Estimated by a model fitted to DFT

Q: What does surrogate HSE06 give for the 1NN complex of In on the Al sublattice with Lu occupying one Al site in θ-Al2O3 (remark: shallow levels aren't counted)?
A: The transition level above valence band (+1/0) is 0.28 eV.

Task: estimate the ML-estimated HSE06 result for the 1NN complex of F on the C sublattice with O substituting for C in 3C-SiC (remark: shallow levels aren't counted).
Answer: ε(+5/+3) − E_V 0.1 eV

Task: estimate the ML-HSE06 result for the Sc-on-Hf substitution directly beside an empty Hf lattice site in Hf0.5Zr0.5O2 in hafnia's polar orthorhombic form, with Hf and Zr in alternate (001) planes (remark: shallow levels aren't counted).
Answer: -1/-2 level, VBM-referenced 1.83 eV

Q: What does ML-HSE06 hybrid DFT give for a defect pair of interstitial lithium and interstitial vanadium in wurtzite AlN (P63mc, no. 186) (remark: shallow levels aren't counted)?
A: The trap level E_t − E_v (+2/+1) is 3.56 eV.

Task: estimate the surrogate HSE06 result for Ba on Hf's site next to interstitial C in monoclinic HfO2 (remark: shallow levels aren't counted).
Answer: transition level above valence band (+2/0) 3.33 eV

Q: What does ML-estimated HSE give for Li on Ga's site next to interstitial vanadium (V, which isn't a vacancy) in wurtzite GaN (P63mc) (remark: shallow levels aren't counted)?
A: The transition level ε(2+/+) measured from the VBM is 0.33 eV.

Q: What does ML-predicted HSE06 give for the Na_Si substitutional defect as a nearest neighbour of the C-on-Si substitution in low quartz (SiO2) (remark: shallow levels aren't counted)?
A: The transition level above valence band (0/-1) is 2.14 eV.